Machine-learning estimates, not calculations

4H-SiC, Ti atom at an interstitial site in the +4 charge state | ML-r2SCAN | migration energy 2.43 eV